According to ML-r2SCAN+U+rVV10, F6InMnNa (space group #12) (remark: without LO-TO splitting) has an ω_max(Γ) of 527 cm^-1.
According to ML-r2SCAN+rVV10, monolayer phosphorene on Cu(111) has an unrelaxed separation energy per unit area of 1.5 J m⁻².
At the ML-r2SCAN level, Au3Ca/SiO2 (remark: a learned potential made the glass) shows an unrelaxed interfacial separation energy per unit area of 1.2 J m⁻².
According to ML-r2SCAN, Bi3MnZr5 (space group #193) has a modulus of elasticity in shear of 52 GPa.
At the ML-RPBE level, PPd2 (11-21) (space group #189) shows a ΔE_ads(OH) at the RPBE level of 0.1 eV.
At the ML model of a dielectric-dependent hybrid with spin–orbit coupling level, Ba0.5Pb0.5Hf0.25Ti0.75O3/KNbO3 on La0.5Bi0.5ScO3(001) (remark: this method failed a lab check) shows a ΔEv (Ba0.5Pb0.5Hf0.25Ti0.75O3 relative to KNbO3) of 0.4 eV.
According to ML-r2SCAN+rVV10 with HSE06 band edges, a Ru(0001) coating on CaO(001) has an electron injection barrier of 2.8 eV.
According to ML-r2SCAN+rVV10, ReAlGe (space group I4mm) has a modulus of elasticity in shear of 169 GPa.
According to ML-r2SCAN+U, AgNiO5Y2 (space group #33) (remark: without LO-TO splitting) has an ω_max(Γ) of 607 cm^-1.
According to ML-r2SCAN, Nd6O6Pa (space group #166) has an ωp of 2.9 eV.
According to ML-r2SCAN, CaTcF6 (space group R-3) has an average electron effective mass of 15 mₑ.
According to ML-r2SCAN, K2LiNpS4 (20-1) (space group #10) has a valence band maximum below the vacuum level of 4.2 eV.
At the ML-r2SCAN+U level, Cu3Ge4O16Pt3 (201) (space group #12) shows a valence band maximum below the vacuum level of 6.3 eV.
At the ML-r2SCAN+rVV10 with HSE06 band edges level, the α-Ta(110)/B1 MgO(100) contact (remark: this method failed a lab check) shows an electron injection barrier of 2.6 eV.
According to an ML model of the study of a defect (r2SCAN+rVV10, against HSE06's band edges), a Cl interstitial defect in Bi2OS2 (space group #129) (remark: further charges may be stable) has a ΔHf of the defect at EF = E_VBM + Eg/2 in its most favorable growth limit of 2.4 eV.
At the ML-r2SCAN level, CuGe14Pd63 (space group #189) shows a formation energy of -0.3 eV atom⁻¹.
At the ML-HSE06 level, Au2O10Se3 (010) (space group #36) (from the bulk band edges) shows a valence band maximum below the vacuum level of 8.7 eV.
At the ML-HSE06 level, BLu3Na6Nd2O12 (001) (space group #2) (from the bulk band edges) (remark: 4f levels left out) shows a valence band maximum below the vacuum level of 4.0 eV.
At the ML-r2SCAN level, crystalline Nb3Re/HfO2, with 7 interfacial O atoms per nm² (remark: a learned potential made the glass) shows an unrelaxed interfacial separation energy per unit area of 3.3 J m⁻².
At the ML-r2SCAN level, the (20-21) surface of AcIr3Si2 (space group P6/mmm) shows a γ_surf of 1.7 J m⁻².
According to ML-r2SCAN+rVV10, amorphous Si48H43N9 at 2.176 g/cm³ (remark: a learned potential made the glass) has an E-modulus of 84 GPa.
According to ML-r2SCAN, GdAlTiO5 (space group C2/c) has a r2SCAN electronic dielectric constant of 4.5.
According to ML-r2SCAN, amorphous La0.58Si0.42O1.443N0.178 (remark: a learned potential made the glass) has a formation energy per atom of -3.2 eV atom⁻¹.
At the ML-r2SCAN with HSE06 band edges level, Sc on the Tb site in CuS7SnTb3 (space group #173) (remark: further charges may be stable; 4f levels left out) shows a (+/0) level relative to the valence band maximum of 0.1 eV.